# Neural-network predictions for possibly hypothetical materials

Calculations on GaSb(BO₃)₂ (R3̄) with ML-r2SCAN yield a shear modulus of elasticity of 72 GPa.

Calculations on Y₆V₂Cu₉Br₂O₂₀ (P2₁/c) with ML-r2SCAN+U yield an optical dielectric constant of 5.26.